# Machine-learning estimates for known or invented materials (not first-principles results)

Calculations on the (0001) surface of Sb15Cl37 (space group P-31c) with ML-r²SCAN yield an adsorption energy of F by r2SCAN of 1.05 eV. Calculations on two-layer CrCu2S4 with ML-r2SCAN+rVV10 (remark: this method failed a lab check) yield a work of separation of 0.321 J/m². With ML-r2SCAN+rVV10, we obtain for amorphous Sn57N43 oxide (remark: a learned potential made the glass) a density of 5.21 g/cm³. With ML-HSE06 on a learned potential's paths, we obtain for Br vacancy migration in TlSnVBr6 (space group P312, #149) (ion charge: -1, path: the easiest) a migration barrier of 0.39 eV.